Machine-learning estimates for materials that may not exist:

ML-HSE06 predicts that amorphous Sb30Ge8S62 (remark: a learned potential made the glass) has an estimated gap without tail states of 2.54 eV.